P21/m ZrS3(001) on Pm-3m ScAl3(110); ML-r²SCAN+rVV10 (remark: this method failed a lab check); work of separation: 1.81 J/m²
face-centered cubic Al(111)/cubic SrO(100); ML-r²SCAN+rVV10 (remark: this method failed a lab check); work of separation: 0.85 J/m²